A fitted model's guesses for real and hypothetical materials.

junction between lead titanate and Ca₀.₅Pb₀.₅Hf₀.₂₅Ge₀.₇₅O₃ on a (001) PrScO₃ substrate by an ML model of a dielectric-dependent hybrid+SOC (remark: this method failed a lab check) -> Ec(Ca₀.₅Pb₀.₅Hf₀.₂₅Ge₀.₇₅O₃) - Ec(PbTiO₃) 0.89 eV